Compound, Space group, Case, Method, Lattice part of the thermal conductivity along c [W m⁻¹ K⁻¹]
Mg8 Se3 Te9 Zn4, R3m, at 300 K, ML-r2SCAN+rVV10, 5.5
LaAlO3, Cmcm, at 300 K, ML-r²SCAN, 4.2
As1 Ca1 O6 Sb1, P312, at 300 K, ML-r²SCAN, 6.0
KNa8P7H14O34, P-1, at 300 K, ML-r²SCAN, 1.15
Cu1 Fe1 O4 Rh1, P4122, at 300 K, ML-r²SCAN, 5.0
AmSe2Cl2, C2/m, at 300 K, ML-r2SCAN+rVV10, 0.81
K3 Nb3 O13 Sr1 Zn3, P-6m2, at 300 K, ML-r²SCAN, 1.74
KTl2FeO6, P63mc, at 300 K, ML-r²SCAN, 1.47
H2 O7 P2 Zn1, C2/c, at 300 K, ML-r²SCAN, 3.31
Li2 Mg3 S6 Sn1, C2/m, at 300 K, ML-r²SCAN, 2.40
Br4 In2 Mn1 Sn1, Pmn21, at 300 K, ML-r²SCAN, 0.45
Cd1 In2 O6 Ti1, R3, at 300 K, ML-r²SCAN, 5.4
Hf1 Lu1 O6 Sb1, Cmce, at 300 K, ML-r²SCAN, 12.0
SnC2O4, P42/mbc, at 300 K, ML-r²SCAN, 2.13
Cu1 In2 P1 S2, I-4m2, at 300 K, ML-r²SCAN, 7.1
Ag1 K2 Se4 V1, Fddd, at 300 K, ML-r2SCAN+rVV10, 0.310
Al2 Ba1 S8 Si2, P21/c, at 300 K, ML-r²SCAN, 1.21
Tb7Cu3Te12, P1, at 300 K, ML-r2SCAN+rVV10, 1.31
Al1 Ga1 Li1 S2 Se1, Cmcm, at 300 K, ML-r²SCAN, 4.8
HoAlO3 (holmium aluminate), P-1, at 300 K, ML-r²SCAN, 4.6
Bi1 In3 Mn6 O18 Sr1, P-1, at 300 K, ML-r2SCAN+U, 3.10
Au1 O6 Y3, R-3, at 300 K, ML-r²SCAN, 8.5
O8 Pd1 Se2, C2/m, at 300 K, ML-r2SCAN+rVV10, 6.2
Sb1 Si1 Te4 Zn2, I-42m, at 300 K, ML-r2SCAN+rVV10, 1.82